These calculated values have been blurred a little, so none is exact

Within approximate DFT-r2SCAN, oxygen-vacancy-assisted migration of oxygen-site carbon in α-quartz GeO2 (neutral, unpaired electrons: 2) is found to have a migration barrier (in all three dimensions) of 2.54 eV. A gallium–nitrogen divacancy (V_Ga–V_N) in GaN was studied in approximate DFT-HSE06, where its binding energy (positive if they attract) (v_Ga(+1) + v_N(+2) → v_Ga–v_N(+3)) equals 1.78 eV.